Machine-learning estimates for materials that may not exist.

[ML-r2SCAN+rVV10] Pb2MgRa6S6 (No. 164): estimated E_gap = 0.71 eV
[ML-r2SCAN] FeAlMgCa (No. 71): estimated E_gap = 0.00 eV